ML-r2SCAN meta-GGA gives Gd₃Si₅ on InAs(110) an interfacial energy of -0.14 J/m2.

ML-r2SCAN meta-GGA gives amorphous Se95Al5 oxide (remark: a learned potential made the glass) a formation energy of -1.49 eV atom⁻¹.

ML-r2SCAN meta-GGA gives orthorhombic Ca₃GeTe₄ [Pmm2, No. 25] a low-frequency dielectric constant of 44.5.

ML-r2SCAN+rVV10 with HSE06 band edges predicts that a film of orthorhombic CaCl₂(010) on chalcopyrite CuInTe₂(001) has a valence band offset of the film with respect to the substrate of -3.16 eV.

ML-HSE06 hybrid DFT gives a P vacancy in monoclinic Ca₇NdP₁₉ [P2₁/c, No. 14] (remark: further charges may be stable; 4f levels left out) a (1+/0) donor level above the valence band of 1.61 eV.

ML-r2SCAN+rVV10 with HSE06 band edges gives a film of cubic MgAl₂O₄(100) on TiO₂(100) [P4₂/mnm] a valence band offset of the film with respect to the substrate of -0.97 eV.

ML-r2SCAN+rVV10 with HSE06 band edges predicts that a Cd vacancy in cubic CdSe [F4̄3m, No. 216] (in the growth limit that most favours this defect) (remark: further charges may be stable) has a formation energy ΔE_f with the Fermi level at the center of the bandgap of 1.75 eV.

ML-HSE06 hybrid DFT predicts that a substitutional F impurity at the O site in monoclinic InVO₄ [P2/c, No. 13] (remark: further charges may be stable) has a (1+/0) donor level above the valence band of 2.19 eV.